| Crystal | Symmetry | Method | ΔHf [eV per atom] |
|---|---|---|---|
| Y2Au6Si3 | P-62m | ML-r²SCAN | -0.57 |
| CaSb2O6 | Fmm2 | ML-r2SCAN+U | -2.06 |
| TiCo4Al3 | I4/mmm | ML-r²SCAN | -0.55 |
| NaSnNbO4 | P4_322 | ML-r2SCAN+U | -2.30 |
| Ba2Sr2Li2NpRuO12 | C2/m | ML-r2SCANh | -2.57 |
| Ba2Au3Mg | Imm2 | ML-r2SCAN+rVV10 | -0.68 |
| Sr3TiIn15GaCu5 | P2_1/m | ML-r²SCAN | -0.26 |
| Sr2As4InSb3 | P-4m2 | ML-r²SCAN | -0.52 |
| K3CuO2 | P42/mnm | ML-r2SCAN+U | -1.22 |
| Cs2Mg3H8 | C2/m | ML-r²SCAN | -0.27 |
| Ca2PtSn3 | Pmm2 | ML-r²SCAN | -0.69 |
| La2PdGe3 | Pmm2 | ML-r²SCAN | -0.94 |
| Li9Ge3Bi9Te7S14 | R3m | ML-r²SCAN | -0.71 |
| CuZrTiS4 | Imma | ML-r²SCAN | -1.44 |
| YOsPd | Imma | ML-r²SCAN | -0.49 |
| C28H24Cl2CuN16O8 | P-1 | ML-r2SCAN+rVV10 | -0.06 |
| MgRhCu2 | Pca2_1 | ML-r²SCAN | -0.17 |
| MgIn2Fe5B2O12 | P-1 | ML-r2SCAN+U | -1.98 |
| CdHf4Te5 | P-6m2 | ML-r2SCAN+rVV10 | -0.67 |
| Se2Ge5 | Pmmn | ML-GGA-PBEsol | -0.09 |
| W3O8(SeO4) | P1 | ML-HSE06+D3 | -1.71 |
| Ir3AuBi8 | R-3 | ML-r2SCAN+rVV10 | -0.01 |
| MnCr4S8 | R-3m | ML-r2SCAN+rVV10 | -0.96 |
| Pd12P2H5 | P4mm | ML-r²SCAN | -0.25 |